Values estimated by a neural network for known or invented materials (not calculations)

crystal & space group & case & theory & remark & result \\
\hline
monoclinic Bi7InV24O72 & C2 & - & ML-r²SCAN & - & hole effective mass 10 m0 \\
hexagonal Pd2ZrGe & P-6m2 & - & ML-r²SCAN & - & ħω_p 3.9 eV \\
tetragonal Ba2Sn2Bi3 & I-4 & - & ML-r²SCAN & - & bulk modulus B0 28 GPa \\
MgNiO2 & Pma2 & - & ML-r²SCAN, with HSE06's ε∞ & - & εs 10 \\
half-Heusler NbFeSb(110)/cubic AlP(110) heterojunction & - & - & ML-r²SCAN+rVV10 with HSE06 band edges & - & valence band offset Ev(film) − Ev(substrate) 1.0 eV \\
monoclinic K5SnSb3 & P2_1/c & - & ML-HSE & - & predicted band gap 1.1 eV \\
AlAs0.5Sb0.5/In0.125Ga0.875Sb on InP(001) & - & - & ML-HSE06 + spin-orbit coupling & this method failed a lab check & conduction band offset Ec(second layer) − Ec(first layer) -0.1 eV \\
triclinic Na5Co7O12 & P1 & - & ML-r²SCAN+U & - & predicted band gap 1.1 eV \\
amorphous Se72Si15As13 & - & - & ML-HSE & a learned potential made the glass & predicted bandgap without tail states 2.5 eV \\
tetragonal Ir5Ga3B2 & P4/mbm & - & ML-r²SCAN & - & elastic shear modulus 88 GPa \\
trigonal Ti3CoZn2 & P-3m1 & (10-14) surface plane & ML-r²SCAN+rVV10 & - & WF 4.0 eV \\
aluminum nitride (AlN) & P6$_{3}$mc, no. 186 & samarium on the aluminum site, in the growth that favours it most & ML-r²SCAN with HSE06 band edges & further charges may be stable & E_form (EF at midgap) 2.5 eV \\
film of cubic Mo3Ga(110) on trirutile MgTa2O6(100) & - & - & ML-r²SCAN+rVV10 with HSE06 band edges & this method failed a lab check & electron barrier height 0.6 eV \\
WMo2O8 & P-3m1 & - & ML-r²SCAN+rVV10 & - & predicted band gap 0.0 eV \\
hexagonal CaRh2Ga & P6_3/mmc & - & ML-r²SCAN & - & elastic shear modulus 39 GPa \\
bilayer SnF4 & - & - & ML-r²SCAN+rVV10 & this method failed a lab check & work of separation 0.47 J m⁻² \\
GaP0.8125Sb0.1875/Al0.6875Ga0.3125As0.6875Sb0.3125 on InP(001) & - & - & ML-HSE06 + spin-orbit coupling & this method failed a lab check & conduction band offset Ec(second layer) − Ec(first layer) 0.5 eV \\
Sc2Lu2N & R-3m & - & ML-GGA-PBEsol & - & intrinsic resistivity at 300 K 61 μΩ cm \\
amorphous Ta2O5-TiO2-BaO (34.1 mol% TiO2 and 17.8 mol% BaO, balance Ta2O5) & - & - & ML-r²SCAN with HSE06's shift & a learned potential made the glass; this method failed a lab check & predicted band gap energy by the Tauc method 4.4 eV \\
film of hexagonal AuSn(10-11) on cubic LiCl(100) & - & - & ML-r²SCAN+rVV10 with HSE06 band edges & this method failed a lab check & electron barrier height 4.1 eV \\
monoclinic TlCdICl2 & C2/c & - & ML-r²SCAN+rVV10 & - & predicted band gap 3.1 eV \\
amorphous SiO2/HfO2 stack with an oxide layer whose cations are 50% indium and 50% lutetium & - & - & ML-r²SCAN & a learned potential made the glass; this method failed a lab check; the HfO2 is largely crystalline & Vt shift -0.17 V \\
trigonal Cs3Pa3As2P4 & P-3m1 & temperature: 300 & ML-r²SCAN+rVV10 & - & isotropic average of the lattice thermal conductivity tensor at 300 K without isotopic disorder (phonon Boltzmann equation, r2SCAN meta-GGA) 2.9 W m-1 K-1 \\
orthorhombic Cu3Be(OH)6Cl2 & Pmm2 & - & ML-r²SCAN+rVV10 & - & predicted band gap 1.2 eV \\
Sr2P6O17 & P21 & - & ML-HSE & - & optical dielectric constant 2.4 \\
monoclinic Dy7GaO12 & C2/c & - & ML-r²SCAN & - & bulk modulus B0 155 GPa \\
cubic ScNb14In17Cu7Ir21 & Pn-3m & - & ML-r²SCAN & - & predicted band gap 0.0 eV \\
Ge10H18N8NiO2 & P-1 & - & ML-r²SCAN+rVV10 & - & predicted band gap 1.5 eV \\
NiOs on amorphous ZrO2 & - & - & ML-r²SCAN & a learned potential made the glass; this method failed a lab check & EWF 4.5 eV \\
PdGa5/Si(111) metal-semiconductor junction & - & - & ML-r²SCAN with HSE06 band edges & this method failed a lab check & electron barrier height 0.7 eV \\
C13Na10Ni4 & Cc & - & ML-r²SCAN+rVV10 & - & hole effective mass 2.7 m0 \\
I4/mmm In(001) on Pnma Sr2GeSe4(100) & - & - & ML-r²SCAN+rVV10 & this method failed a lab check & work of separation 0.4 J m⁻² \\